| Formula | Symmetry | System | Functional | Phonon thermal conductivity parallel to c [W/mK] |
|---|---|---|---|---|
| Sr28Ho7Sb7H8C11O10 | I4mm | T = 300 K | ML-r2SCAN+rVV10 | 1.3 |